Estimates, from a fitted model

For each compound: ML-estimated bulk modulus K [GPa]; ML-estimated volume per atom [Å³/atom]; ML-estimated formation enthalpy per atom [eV per atom]; ML-estimated melting temperature T_m [kelvins]
InZrTaC is 170 16.5 -0.66 2293
V2Dy2CaO7 is 160 11.8 -3.3 2238
MoNbO is 250 13.2 -1.4 2141
NiS1.71Se0.29 is 90 15.9 -0.42 1141
NaCd2C3SeN5 is 26 17.5 -0.04 727
YCu2Si0.1Ge1.9 is 100 16.6 -0.53 1487
Ga2DyAs3 is 72 22 -0.73 1405
CaY2Ge2O8 is 120 13.6 -3.0 1916
W2Ni2SrBa3O12 is 140 13.0 -2.6 2112
PbCo3Na2S2O11 is 65 12.2 -1.6 1166
Sn5Zn8 is 57 21 -0.02 557
Lu2RbCl7 is 19 29 -2.5 1022
Zn0.27Pd0.73Ca2 is 35 29 -0.47 957
BrFeS is 22 22 -0.63 908
W3FeNdO12 is 110 13.5 -2.4 1433
CaGeN2 is 130 13.2 -0.8 1812